1. MoZr deposited on a-HfO$_{2}$: ML-DFT-r2SCAN (remark: a learned potential made the glass; this method failed a lab check) effective work function 3.56 eV